Rough figures, taken from calculations and perturbed at random

| formula | space group | system | method | remark | result |
|---|---|---|---|---|---|
| monoclinic ZrO2 | - | Si at a Zr site beside N on the O site | approximate HSE06 | the host may rearrange around N_O–Si_Zr(+7); N_O–Si_Zr(+7) may not be converged | complex binding energy, N_O(+5) + Si_Zr(+1) + h⁺ → N_O–Si_Zr(+7) 1.75 eV |
| α-SnO | P4/nmm | nearest-neighbor pair of a tin vacancy and gallium at a tin site | approximate HSE06 | - | association energy for Ga_Sn(+1) + v_Sn(-2) → Ga_Sn–v_Sn(-1) 1.77 eV |
| α-quartz SiO2 | P3221 | Al on Si's site next to As on Si's site | approximate HSE06 | - | binding energy evaluated at the valence band's top -0.04 eV |
| wurtzite AlN | - | Ti_Al-Zr_Al pair | approximate HSE06 | - | binding energy (positive if they attract) (Ti_Al(0) + Zr_Al(+1) → Ti_Al–Zr_Al(+1)) 0.22 eV |
| rhombohedral perovskite LaAlO3 | - | vacant La site immediately neighbouring substitutional N on the O site | approximate HSE06 | - | binding energy (positive if they attract) (N_O(+3) + v_La(-2) → N_O–v_La(+1)) 3.86 eV |
| sapphire (Al2O3) | - | Si_Al-Zr_Al pair | approximate HSE06 | - | defect-pair binding energy for Si_Al(+1) + Zr_Al(+1) → Si_Al–Zr_Al(+2) -0.21 eV |
| β-Si3N4 | P63/m | B on Si's site next to Hf on Si's site | approximate HSE06 | - | neutral binding energy 0.57 eV |
| zinc-blende GaAs | - | one Li atom in an interstitial position and a single In atom replacing Ga side by side | approximate HSE06 | - | binding energy in the neutral charge state 0.12 eV |
| monoclinic HfO2 | - | complex of substitutional W on the Hf sublattice and an Y_Hf substitution | approximate HSE06 | some electrons of W_Hf(-3) may be the host's own | binding energy for E_F pinned at the conduction band's bottom -0.57 eV |
| HfZrO4 | Pc | complex of a Mg_Hf substitution and a missing O atom, an ordered alloy | approximate HSE06 | the host may rearrange around Mg_Hf–v_O(+2); a lower state of Mg_Hf–v_O(+2) may be missing; the host may rearrange around Mg_Hf(0) | binding energy of the +2 complex 2.15 eV |
| BN | F-43m | C on B's site next to Mg on B's site | approximate HSE06 | - | association energy for C_B(+1) + Mg_B(-1) → C_B–Mg_B(0) 0.9 eV |
| tetragonal SrTiO3 | - | one Mg atom in place of a host Ti atom adjacent to Mg on the Ti sublattice | approximate HSE06 | sensitive to the host's soft mode; the perfect host can distort, which the reference lacks; the host may rearrange around Mg_Ti–Mg_Ti(0); the host may rearrange around Mg_Ti(0) | binding energy (positive if they attract) (between neutral defects) -0.06 eV |
| 4H-SiC | P63mc | nearest-neighbor pair of a carbon atom at an interstitial site and gallium substituting for silicon | approximate HSE06 | - | neutral binding energy 2.02 eV |
| hafnon (HfSiO4) | - | Si_Hf substitutional defect as a nearest neighbour of one Si atom in place of a host Hf atom | approximate HSE06 | - | complex binding energy, Si_Hf(0) + Si_Hf(0) → Si_Hf–Si_Hf(0) 0.85 eV |
| C | Fd-3m | B_C substitution paired with Be substituting for C | approximate HSE06 | - | fixed-charge binding energy (q = -1) 0.98 eV |
| SiGe, ordered as zinc blende (the real alloy is random) | - | B_Ge-P_Si pair | approximate HSE06 | P_Si(+1) can rearrange into a lower defect | fixed-charge binding energy (q = 0) 0.04 eV |